Predictions of a model fitted to DFT for real and hypothetical materials (not first-principles results).

Q: What does ML-r2SCANh give for triclinic BiLi₂O₆Pa (space group P1̄) (remark: without LO-TO splitting)?
A: The highest Γ-point phonon frequency is 731 cm^-1.

Q: What does ML-r2SCAN+rVV10 with HSE06 band edges give for Pnma Ni2Si(101) on I-42d CuGaTe2(103) (remark: this method failed a lab check)?
A: The n-type barrier height is 0.82 eV.

Task: estimate the ML-r2SCAN result for a Nb₂Se₃ contact to c-BN (001).
Answer: interface energy E_int 4.06 J m⁻²

Q: What does an ML model of a dielectric-dependent hybrid + SOC give for NaTaO3/LaScO3 on NdGaO3(001) (remark: this method failed a lab check)?
A: The ΔE_c (second layer relative to the first layer) is 2.18 eV.

Q: What does ML-HSE06 + SOC give for In0.5Ga0.5P/In0.875Ga0.125As0.3125P0.6875 on GaAs(001) (remark: this method failed a lab check)?
A: The ΔE_v (first layer relative to the second layer) is -0.37 eV.

Task: estimate the ML-r2SCAN+rVV10 result for rhombohedral CdCs₄P₂ (space group R3̄m).
Answer: Tr(κ_L)/3 of the isotopically pure material at room temperature (BTE, r2SCAN functional) 0.69 W/m-K

Q: What does ML-HSE06 give for orthorhombic GeNaPS₄ (space group Pnma)?
A: The optical permittivity ε_opt is 4.64.

Task: estimate the ML model of a dielectric-dependent hybrid + SOC result for a β-(InₓGa₁₋ₓ)₂O₃ (x = 0.125)/β-Al₁.₂₅In₀.₂₅Ga₀.₅O₃ heterostructure, coherently strained to (2̄01)-oriented β-Al₀.₅Ga₁.₅O₃ (remark: this method failed a lab check).
Answer: ΔE_c (second layer relative to the first layer) 0.82 eV